Calculated results with some random noise added

hafnia [Pca21], lutetium substitutional on hafnium (Lu_Hf)
functional: approximate HSE06
remark: the host may rearrange around Lu_Hf(+1)
(+/0) defect level above the top of the valence band: 0.51 eV

corundum (aluminum oxide), nitrogen–hafnium complex (N_O–Hf_Al)
functional: approximate HSE06
(0/-) defect level below the bottom of the conduction band: 0.65 eV

α-quartz silicon dioxide [P3221], fluorine–boron complex (F_O–B_Si)
functional: approximate HSE06
remark: B_Si–F_O(-2) has rearranged away from the named sites
complex binding energy (positive = bound) for (B_Si–F_O)′′ formed from B_Si′ + F_O′: -0.91 eV

disilicon dinitride oxide [Cmc21], boron–aluminum complex (B_Si–Al_Si)
functional: approximate HSE06
complex binding energy (positive = bound) for (Al_Si–B_Si)^× formed from Al_Si^× + B_Si^×: 0.4 eV

InGaZnO4 [P2/m], Zr migration by the interstitial mechanism, ordered crystalline, charge +4
functional: approximate HSE06
remark: In r2SCAN a form with the displaced host atom further from the guest, or the host further rearranged, lies up to 0.9 eV below the lowest compact form
migration energy (E_m) parallel to [0 1 0]: 1.72 eV

zinc-blende InP [F-43m], O on P's site next to a vacancy of In
functional: approximate HSE06
remark: O_P–v_In(+2) can rearrange into a lower defect; O_P–v_In can rearrange into a lower defect; the host may rearrange around O_P–v_In(+2)
(2+/0) defect level above the top of the valence band: 0.29 eV

beta-Ga2O3 [C2/m], F on O's site next to S on O's site
functional: approximate HSE06
remark: the host may rearrange around F_O–S_O(+5); F_O–S_O(+5) may not be converged
(5+/3+) defect level above the top of the valence band: 0.55 eV

fcc aluminum [Fm-3m], diffusion of aluminum-site tantalum via aluminum vacancies
functional: approximate r2SCAN
migration barrier in all three dimensions: 2.47 eV

monoclinic zirconium dioxide [P21/c], carbon–carbon complex (C_O–C_O)
functional: approximate HSE06
remark: a level of C_O–C_O may be missing
(2-/4-) defect level above the top of the valence band: 4.67 eV

α-germanium, aluminum–aluminum complex (Al_Ge–Al_Ge)
functional: approximate HSE06
remark: Al_Ge–Al_Ge(0) may not be converged
(0/-) defect level above the top of the valence band: 0.5 eV

HfSiO4 [I41/amd], Ti on Hf's site next to a vacancy of O
functional: approximate HSE06
complex binding energy (positive = bound) for (Ti_Hf–v_O)^•• formed from Ti_Hf^× + v_O^••: 0.25 eV

CuAu-type In0.5Ga0.5As, vacancy–silicon complex (v_In–Si_Ga), long-range-ordered alloy
functional: approximate HSE06
remark: Si_Ga–v_In(-1) can rearrange into a lower defect; Si_Ga–v_In can rearrange into a lower defect
(0/-) defect level above the top of the valence band: -0.41 eV

cubic yttria, vacancy–zirconium complex (v_O–Zr_Y)
functional: approximate HSE06
complex binding energy (positive = bound) for (Zr_Y–v_O)^•• formed from Zr_Y^• + v_O^•: -0.41 eV

cubic boron nitride, oxygen–beryllium complex (O_N–Be_B)
functional: approximate HSE06
complex binding energy (positive = bound) for p-type limit, E_F = E_v: 1.73 eV

GaN [P63mc], Li migration by the interstitial mechanism, wurtzite, charge +1
functional: approximate r2SCAN
migration energy (E_m) parallel to [0 0 1]: 1.03 eV

4H-silicon carbide, oxygen–silicon complex (O_i–Si_C)
functional: approximate HSE06
complex binding energy (positive = bound) for n-type limit, E_F = E_c: -0.05 eV

bixbyite indium(III) oxide [Ia-3], interstitial silver (Ag_i) diffusion, charge state +1
functional: approximate HSE06
migration barrier in all three dimensions: 1.15 eV

cubic Sc2O3 [Ia-3], vacancy of Sc next to interstitial H
functional: approximate HSE06
remark: the host may rearrange around v_Sc–H_i(+2); the host may rearrange around v_Sc–H_i(+1)
(2+/+) defect level below the bottom of the conduction band: 5.15 eV

β-silicon nitride, hafnium–aluminum complex (Hf_Si–Al_Si)
functional: approximate HSE06
complex binding energy (positive = bound) for p-type limit, E_F = E_v: 0.1 eV

alpha-quartz germania [P3121], nitrogen–nitrogen complex (N_O–N_O)
functional: approximate HSE06
complex binding energy (positive = bound) for (N_O–N_O)′′ formed from N_O′ + N_O′: -0.01 eV

ordered Hf0.5Zr0.5O2 [Pc], titanium–aluminum complex (Ti_Hf–Al_Hf), long-range-ordered alloy
functional: approximate HSE06
remark: Al_Hf–Ti_Hf can rearrange into a lower defect
(0/-) defect level above the top of the valence band: 1.21 eV

diamond cubic Si [Fd-3m], Sn on Si's site next to interstitial N
functional: approximate HSE06
complex binding energy (positive = bound) for n-type limit, E_F = E_c: 0.4 eV

diamond (carbon), silicon–beryllium complex (Si_C–Be_C)
functional: approximate HSE06
complex binding energy (positive = bound) for (Be_C–Si_C)′ formed from Be_C′ + Si_C^×: 0.16 eV

fluorite-type calcium fluoride [Fm-3m], interstitial nitrogen (N_i) diffusion, charge state -1, unpaired electrons: 2
functional: approximate r2SCAN
migration barrier in all three dimensions: 0.31 eV

rock-salt titanium monocarbide [Fm-3m], interstitial fluorine (F_i) diffusion
functional: approximate r2SCAN
migration barrier in all three dimensions: 4.78 eV

wurtzite AlN [P63mc], vacancy of Al next to interstitial H
functional: approximate HSE06
remark: v_Al can rearrange into a lower defect
complex binding energy (positive = bound) for neutral defects: 5.15 eV

A-lanthana, oxygen–germanium complex (O_i–Ge_La)
functional: approximate HSE06
remark: the host may rearrange around O_i(+2)
complex binding energy (positive = bound) for (Ge_La–O_i)^••• formed from Ge_La^• + O_i^••: -0.28 eV